Surrogate-model predictions

{"compound": "SiC", "system": "Ca_Si bound to a nearest-neighbour Si vacancy carrying total charge +2, 3C", "method": "ML-predicted HSE06", "migration barrier [eV]": 5.93}